Neural-network predictions for possibly hypothetical materials (not first-principles results)

KNaBe4Cd4As6 (P4/mmm) / ML-r2SCAN and r2SCAN+rVV10 / static k value 19.9
Ni3C(11-23) grown on SrRuO3(010) / ML-r2SCAN+rVV10 (remark: this method failed a lab check) / ideal work of separation 3.14 J/m2
AgAuSe (C2/m) / ML-DFT (r2SCAN) / hole mass 0.52 mₑ
1L-MoSi2N4 on a NbN(100) electrode / ML-r2SCAN+rVV10 / unrelaxed W_sep 0.66 J/m2